Estimates for ideal, clean interfaces

ML-estimated r²SCAN+rVV10 run on trigonal SiTe2(0001)/trigonal Co2AlSi2(01-11) finished: work of separation W_sep = 1.1 J m⁻²
ML-estimated r²SCAN+rVV10 run on cubic YB6(111)/cubic LaB6(111) finished: work of separation W_sep = 3.4 J m⁻²
ML-estimated r²SCAN+rVV10 run on Ti-terminated TiB2(0001)/Ta(110) interface (remark: this method has passed no lab check, and failed one on pairs that react) finished: work of separation W_sep = 5.2 J m⁻²
ML-estimated r²SCAN+rVV10 run on rhombohedral MoB2(10-14)/ε-Ni3N(0001) finished: work of separation W_sep = 4.2 J m⁻²